* Ca$_{0.5}$Pb$_{0.5}$TiO$_{3}$/LaScO$_{3}$ heterostructure, strained to Ba$_{0.5}$Pb$_{0.5}$GeO$_{3}$ (001): an ML model of a dielectric-dependent hybrid+SOC (remark: this method failed a lab check) CBO (LaScO$_{3}$ relative to Ca$_{0.5}$Pb$_{0.5}$TiO$_{3}$) 2.55 eV